Estimates, from a fitted model

Columns: ML-estimated dielectric constant; ML-estimated bandgap [electron volts]
Ca0.7Sr0.3O | 13.1 6.27
TmMoO4Br | 10.3 2.79
TaKS3 | 39.1 1.12
AlLaSrSe3O5 | 11.1 3.26
Ta2Cu4S9 | 6.8 2.19
ErPSe2O8 | 9.8 5.28
PdCsF3 | 6.9 2.75
BiTiTaO6 | 106 3.18
Cd0.91Zn0.09As2 | 16.9 0.98
BaCuS2 (Fm-3m) | 14.6 1.40
Sr3NaSbO6 | 13.8 4.21
MgZrP2O8 | 8.7 5.96
PbSn0.61Ti0.39O3 | 661 3.27
GdMg4B3O10 | 9.0 6.34
Sm2As2Cl2O7 | 10.0 4.98
Mg0.3Nb1.7Pb1.83O6.39 | 84 3.54
Lu2EuTe4 | 15.3 1.18
PbZr0.11Ge0.89O3 | 34.4 3.79
IF (iodine monofluoride) | 5.7 2.18
NdPTaO6 (Pbcn) | 18.0 4.52
Ca3Al1.9Ga0.1N4 | 16.8 3.50
CaB2O6 | 6.4 5.83
Na4SiO0.8S3.2 | 8.2 3.82
NbTiYbO6 | 27.2 3.85
ZnRb2GeO4 | 8.1 4.63
Sr0.96Ba0.04O (Fm-3m) | 15.1 5.54
Al3LaSr4O10 | 13.9 6.11
Zn2Ge | 21.8 0.71
Ga2K2P5 | 11.7 1.70
GdSbO4 | 13.4 4.31
Li3Ca3Gd2P3O15 | 11.2 6.89
Si3GeO8 | 5.1 7.32